## C₁₆H₂₆Cu₂Ta₄O₁₂ in P1̄
ML-r2SCAN+rVV10 results
elastic stiffness constant C66: 10.8 GPa

## Ag₂NbZr₃ in Fmm2
ML-r2SCAN results
Re ε_r at 633 nm wavelength: -6.4

## MnO₈P₂Sb in C2/m
ML-r2SCAN results
energy separation to the next conduction band: 2.48 eV

## Ag₃CsNa₂Sb₂ in R3̄m
ML-r2SCAN+rVV10 results
m_h* (ab plane): 0.35 m_e

## Ca₂Si₇Sr₉ in P4₃2₁2
ML-r2SCAN + SOC results
conduction band spin-splitting energy: 0.4 meV

## Ba₃MgS₄ in Cmmm
ML-r2SCAN results
elastic stiffness constant C13: 33 GPa

## KO₂₅P₆Si₂Ti₃ in Cmm2
ML-r2SCAN+U results
estimated E_g (direct): 0.88 eV

## Ca2SnTe3F2 in Pnma
ML-r2SCAN+rVV10 results
hole effective mass along the c axis: 2.67 m_e

## V₂AlC(101̄0)/BaGeO₃(001) stack
ML-r2SCAN+rVV10 results
interface dipole: 2.63 eV

## F₃Sm in P3̄c1
ML-r2SCAN results
universal anisotropy index A^U: 0.36

## BrClEu₂H₂ in P4mm
ML-r2SCAN+rVV10 results
energy of the next same-spin conduction band above the lowest conduction band: 0.65 eV

## Cu₃HfMn₄Nb₃ in P6₃/m
ML-r2SCAN results
lowest plasmon energy: 16.0 eV

## Ag₄InP₁₀ in R3m
ML-r2SCAN results
absorptive part of the interband relative permittivity at 3 eV: 10.2

## CaCr₂MgO₈ in I4̄m2
ML-r2SCAN results
estimated direct-gap volume deformation potential a_V: 0.12 eV

## Pd₅SbSc₆ in Cmmm
ML-r2SCAN results
best-axis ρλ: 13.3 ×10⁻¹⁶ Ω m²

## Au₃GaSn₄Sr₂ in P4̄m2
ML-r2SCAN results
lowest plasmon energy: 11.9 eV